Values estimated by a neural network for possibly hypothetical materials (not simulated directly)

Within ML-HSE06 hybrid DFT, C on the N site in Be2SnGeN4 (Pmn21) (remark: further charges may be stable) is found to have a transition level ε(0/−) measured down from the CBM of 2.13 eV.